Estimates for ideal, clean interfaces

surrogate r2SCAN+rVV10 gives hexagonal NbN(10-11) on an orthorhombic GeS(100) substrate (remark: this method failed a lab check: work of separation) a work of separation of 2.31 J/m².
surrogate r2SCAN+rVV10 gives cubic ZrIr3(100) on a tetragonal RbN3(001) substrate (remark: this method failed a lab check: work of separation) a work of separation of 1.3 J/m².
surrogate r2SCAN+rVV10 gives cubic RuAl(100) on a hexagonal YB2(10-11) substrate a work of separation of 4.95 J/m².
surrogate r2SCAN+rVV10 gives bcc V(110) on a cubic HfN(100) substrate a work of separation of 3.44 J/m².